Estimates, from a fitted model

For each compound: ML-estimated highest phonon frequency [cm-1]; ML-estimated atomic volume [Å^3]; ML-estimated elastic modulus [GPa]; ML-estimated bulk modulus [GPa]; ML-estimated enthalpy of formation [eV/atom]
Gd8Rb 120, 37, 36, 25, -0.03
Dy(BO2)3 [C2] 1400, 9.7, 190, 150, -3.06
Cu5O21Yb8Zn4 650, 11.8, 140, 130, -2.51
La2Li0.6Cu0.4O4 660, 13.2, 150, 120, -3.16
Nd0.8Gd0.2OF 530, 14.6, 150, 130, -4.15
NaGaH2CS5 2300, 20, 21, 16, -0.52
CuO5Sm2Sr 650, 13.8, 160, 130, -3.01
C4Cl4Se 1400, 20, 11, 9, 0.00
CaIr0.47Pt0.53O3 680, 11.3, 170, 170, -1.88
SrSO3 1000, 14.3, 71, 57, -2.45
CLiNS 2100, 17.7, 19, 15, -0.39
NiO2S 900, 12.4, 110, 75, -1.17
Fe3GaLi2O8 670, 10.1, 160, 150, -1.85
Lu(BO2)3 1400, 9.6, 210, 160, -3.04
Te12Tm 170, 33, 40, 27, -0.22
AgClSe2 260, 25, 23, 25, -0.27
O4S3 1100, 18.2, 17, 10, -1.02
La0.8832Y0.0368O [Fm-3m] 400, 17.3, 150, 120, -3.21
YbMnAsO 430, 16.9, 100, 78, -1.90
NaTa(GeO3)3 [P-6c2] 990, 14.1, 100, 72, -2.23
LiN2O 1800, 10.4, 43, 24, -0.56
Ba3S9Ta2Zn 430, 24, 69, 60, -1.69
Nd7P3 240, 27, 80, 61, -1.03
CaEu2OsTe6 210, 29, 52, 49, -1.03